Machine-learning estimates, not calculations

## ZrSiO4, vacancy-mediated N_O (V_O partner) in charge state 0, zircon-type
surrogate r2SCAN results
energy barrier for diffusion (excluding formation): 3.21 eV

## zinc-blende AlAs (F-43m), one Cd atom in place of a host Al atom adjacent to an empty As lattice site
estimated HSE06 results
remark: shallow levels aren't counted
0/-1 level, VBM-referenced: 1.66 eV